Estimates, from a fitted model

# ML-estimated heat of formation [eV/atom]; ML-estimated highest phonon frequency [meV]; ML-estimated characteristic Debye temperature [kelvins]
Ti$_{0.42}$Mg$_{0.58}$N (Fm-3m, #225), -1.43, 87.0, 729
DyClS, -2.47, 39.5, 227
SnCl$_4$, -1.07, 49.8, 135
I4/mcm SrLa2MnS5, -2.13, 45.3, 271
CuF$_6$Zr, -3.19, 83.8, 276
FeSF, -1.44, 61.9, 362
YbO$_2$ (Fm-3m, #225), -3.11, 68.1, 398
CdN, 0.41, 82.4, 291